About these data: all values are estimated by a machine-learned model of the named method and are neither calculated nor measured. Some random noise has been added.

The table lists the estimated r2SCAN+rVV10 relaxed separation work (lower of the values for leaving the impurity on the film or on the substrate) for Pb(111) bonded to La2SiO5(100) with 12.4 atoms/nm² of carbon in between (remark: this method failed a lab check: a work of adhesion's change between two substrates) as 0.4 J/m^2.
In the estimated HSE description of a chlorine interstitial next to a lithium interstitial in cadmium telluride, the binding energy (positive if they attract) (between neutral defects) is 1.4 eV.
For the interface between W(110) and TiN(110) containing oxygen at 13.2 atoms per nm² (remark: not checked against measurements), the separation energy per unit area (after relaxation, impurity kept on the side that minimizes the energy) at the estimated r²SCAN level of theory is 2.0 J/m^2.
Density functional theory with estimated r²SCAN puts the segregation energy (energy change on moving the dopant from inside the semiconductor to its most stable interface site) for the carbon interstitial at the plane of contact between SrGe and Si(110) (remark: an idealized interface) at -2.4 eV.
Based on estimated r²SCAN, the relaxed separation work for the interface between Re(0001) and MoO2(-101) containing manganese impurities at 8.6e14 cm⁻² (remark: not checked against measurements) is estimated at 2.6 J/m^2.
For the pair binding energy for neutral defects (isolated defects minus complex) for the iron–tungsten complex (Fe(Ge)–Wᵢ) in Ge, the estimated HSE value is 2.9 eV.
The estimated r²SCAN data give the separation energy per unit area (after relaxation, impurity kept on the side that minimizes the energy) for Nb(110) in contact with Zr-terminated CaZrO3(010) across an interface containing 5.5e14 atoms/cm² of nitrogen (remark: not checked against measurements) as 1.50 J/m^2.
This section concerns the interface between Ag(111) and Mo5Si3(101) containing chlorine at 9.6 atoms per nm² (remark: not checked against measurements), whose interfacial work of separation (both surfaces relaxed, impurity retained by the one that binds it more strongly) in estimated r²SCAN is 0.5 J/m^2.
The table lists the estimated HSE association energy (neutral pair from neutral constituents, energy cost of separating the pair) for a calcium–iron defect pair (Ca_Si–Fe_Si) in zincblende Si0.5Ge0.5 (F-43m, atomically ordered alloy) as about 0.68 eV.
In estimated r2SCAN+rVV10, the separation energy per unit area (after relaxation, impurity kept on the side that minimizes the energy) associated with Cr(110) in contact with NbN(110) across an interface containing 7.3e14 atoms/cm² of hydrogen (remark: this method has passed no lab check, and failed one on pairs that react) is 2.95 J/m^2.
For the defect in diamond-cubic Ge (Fd-3m) made by adding one niobium atom in an interstitial position to a vacant site bordered by two C in substitutional positions, we find the estimated HSE incremental binding energy (separate cluster and interstitial minus the combined complex, all neutral) to be 5.2 eV.
With estimated r²SCAN, the segregation energy (dopant energy at the best interface site minus that inside the semiconductor) for nitrogen at an interstitial site at an interface site in the HfGe2 (C49)/Si(110) stack (remark: an idealized interface) is -1.8 eV.
In the estimated r²SCAN description of an extra iron atom between lattice sites at the boundary between Ge(111) and a film of PtGa2 (remark: an idealized interface), the interface segregation energy is about -3.1 eV.
The estimated HSE E_b for neutral pair from neutral constituents (energy cost of separating the pair) for a defect pair of Bi replacing O and Ru replacing Ce in fluorite cerium(IV) oxide is 4.6 eV.
Estimated r²SCAN | bismuth substituting for Si at the Si(110) face beneath a layer of PdCu3 (remark: an idealized interface) | interfacial dopant segregation energy | -1.0 eV
The estimated HSE number for the binding energy of the complex for neutral pair from neutral constituents (positive means attraction) of a Fe–Na defect pair (Feᵢ–Naᵢ) in diamond-cubic Ge is 1.1 eV.
Estimated r²SCAN | beryllium occupying one Ge site at the YSi/Ge(110) interface (remark: an idealized interface) | interface segregation energy | about -1.0 eV
The table lists the estimated HSE E_b (neutral defects, positive = bound) for the Sb(Zn)–C(O) pair in OZn as about 3.9 eV.
